ML-DFT-r2SCAN predicts that ZrO2 with a crystalline MoHfC2 overlayer, with 7 O/nm² at the interface (remark: a learned potential made the glass) has a unrelaxed work of separation of 3.3 J/m².
ML-DFT-r2SCAN gives crystalline Ag3Re on amorphous ZrO2 with 2 O/nm² between them (remark: a learned potential made the glass) a unrelaxed work of separation of 1.8 J/m².
ML-DFT-r2SCAN predicts that HfSiO4 with a Pd overlayer (remark: a learned potential made the glass) has a unrelaxed work of separation of 0.7 J/m².
ML-DFT-r2SCAN predicts that Al2O3 with an Os3Ir overlayer (remark: a learned potential made the glass) has a unrelaxed work of separation of 1.7 J/m².